Machine-learning estimates, not calculations

We ran surrogate HSE06 hybrid DFT on the F_i–N_O complex in ferroelectric orthorhombic HfO2 and found that its binding energy of the complex (energy released on pairing) for N_O^{•} + F_i′ ⇌ (N_O-F_i)^{×} is 1.14 eV.